* cobalt vanadium oxide Co2V2O7 (space group P2_1/c): ML-r2SCAN+U (remark: without LO-TO splitting) ω_max(Γ) 970 1/cm